These calculated values have been blurred a little, so none is exact

crystal	symmetry	case	method	remark	result
wurtzite AlN	P63mc	C on the N sublattice immediately neighbouring the Li_Al substitutional defect	approximate HSE06	C_N–Li_Al(+5) can rearrange into a lower defect; C_N–Li_Al(+5) may not be converged; C_N–Li_Al can rearrange into a lower defect; C_N(+4) may not be converged	defect-pair binding energy for C_N(+4) + Li_Al(+1) → C_N–Li_Al(+5) 5.85 eV
HfZrO4	Pc	nearest-neighbor pair of an Y atom occupying a Hf site and substitutional N on the O sublattice, an ordered alloy	approximate HSE06	N_O–Y_Hf(+1) is lower with its parts further apart	transition level above valence band (+1/0) 1.82 eV
monoclinic HfO2	-	first-neighbour pair formed by the Ca_Hf substitutional defect and Ba occupying one Hf site	approximate HSE06	the host may rearrange around Ba_Hf–Ca_Hf(-2)	-2/-4 level below the conduction band minimum 3.02 eV
zinc-blende GaAs	F-43m	Si on As's site next to Zn on Ga's site	approximate HSE06	-	energy gain upon Si_As(-1) + Zn_Ga(-1) → Si_As–Zn_Ga(-2) -0.63 eV